Estimates for ideal, clean interfaces

TaN(100) [Fm-3m]/LaSb(100) [Fm-3m] interface by ML-r2SCAN+rVV10 => work of separation per unit area 1.31 J/m^2
MnBi(10-10) [P6_3/mmc]/RuIn3(101) [P4_2/mnm] interface by ML-r2SCAN+rVV10 (remark: this method failed a lab check: work of separation) => work of separation per unit area 1.56 J/m^2